Values estimated by a neural network for materials that may not exist.

ML-HSE06, on the structure from r²SCAN+U run on GaLiO6Ti2 [Cm] finished: electronic permittivity = 4.35
ML-r²SCAN run on C4NdO12Zr3 [Pbam] finished: electronic permittivity by r2SCAN = 4.24